Estimated by a model fitted to DFT

ML-HSE06 run on alpha-Al2O3, Fe_Al–N_O (remark: shallow levels aren't counted) finished: charge-state transition level (−1/−2) under the CBM = 2.87 eV
surrogate HSE06 run on monoclinic HfO2 (P21/c), In on Hf's site next to La on Hf's site (remark: shallow levels aren't counted) finished: charge-state transition level (+1/0) referenced to the VBM = 0.35 eV
ML-HSE06 run on alpha-quartz SiO2 (P3221), Ca on Si's site next to interstitial K finished: E_b for (Ca_Si-K_i)⁺¹ formed from Ca_Si⁰ + K_i⁺¹ (energy released on pairing) = 1.56 eV
estimated HSE06 run on monoclinic ZrO2 (P2_1/c, monoclinic), Ge_Zr–Cl_i (remark: shallow levels aren't counted) finished: charge-state transition level (+3/+2) referenced to the VBM = 0.33 eV
estimated HSE06 run on cubic BAs (F-43m, cubic), pair made of a nickel interstitial defect and a vanadium interstitial defect finished: E_b for E_F at the VBM (energy released on pairing) = 0.34 eV
surrogate HSE06 run on cubic Sc2O3 (Ia-3), F on O's site next to interstitial Co finished: E_b for neutral pair from neutral constituents (energy released on pairing) = 0.7 eV
surrogate HSE06 run on 4H-SiC, Sr_Si–H_i finished: E_b for neutral pair from neutral constituents (energy released on pairing) = 3.32 eV
ML-predicted HSE06 run on wurtzite GaN (P6_3mc, hexagonal), As_N–Cl_N (remark: shallow levels aren't counted) finished: charge-state transition level (+2/0) referenced to the VBM = 2.99 eV
surrogate HSE06 run on hexagonal La2O3, Cd_La–Zn_La finished: E_b for (Cd_La-Zn_La)⁰ formed from Cd_La⁰ + Zn_La⁰ (energy released on pairing) = 0.68 eV
ML-estimated HSE06 run on Si2N2O (Cmc2_1, orthorhombic), Al_Si–I_N finished: E_b for (Al_Si-I_N)⁻¹ formed from Al_Si⁻¹ + I_N⁰ (energy released on pairing) = 0.51 eV
estimated HSE06 run on diamond cubic Si (Fd-3m, cubic), B_Si–Li_i finished: E_b for E_F at midgap (energy released on pairing) = 0.34 eV
estimated HSE06 run on HfZrO4 (Pc), Cd on Hf's site next to Y on Zr's site, an ordered alloy (remark: shallow levels aren't counted) finished: charge-state transition level (0/−1) referenced to the VBM = 0.86 eV
estimated HSE06 run on β-Ga2O3 (C2/m, monoclinic), Va_Ga–N_i (remark: shallow levels aren't counted) finished: charge-state transition level (+1/0) under the CBM = 2.6 eV
ML-HSE06 run on cubic AlAs, Fe_i–H_i finished: E_b for (Fe_i-H_i)⁰ formed from Fe_i⁺¹ + H_i⁻¹ (energy released on pairing) = 1 eV
ML-estimated HSE06 run on hafnon (HfSiO4), Y_Si–F_i (remark: shallow levels aren't counted) finished: charge-state transition level (−1/−2) referenced to the VBM = 2.22 eV
ML-HSE06 run on 2H-MoS2 (P6_3/mmc, hexagonal), Na_Mo–F_i (remark: shallow levels aren't counted) finished: charge-state transition level (−1/−2) referenced to the VBM = 0.35 eV
ML-estimated HSE06 run on β-Si3N4, Li_Si–P_N finished: E_b for (Li_Si-P_N)⁺³ formed from Li_Si⁺¹ + P_N⁺² (energy released on pairing) = 6.94 eV
estimated r2SCAN run on ZnTe (F-43m, cubic), vacancy-mediated niobium diffusion on the zinc sublattice, zinc-blende, q = 0 finished: migration barrier = 1.56 eV
ML-HSE06 run on zinc-blende Si0.5Ge0.5, As_Si–Cr_i, long-range-ordered alloy finished: E_b for (As_Si-Cr_i)⁺¹ formed from As_Si⁺¹ + Cr_i⁰ (energy released on pairing) = 0.18 eV
ML-predicted HSE06 run on α-quartz GeO2, Fe_Ge–Va_Ge finished: E_b for (Fe_Ge-Va_Ge)⁺¹ formed from Fe_Ge⁺¹ + Va_Ge⁰ (energy released on pairing) = 1.53 eV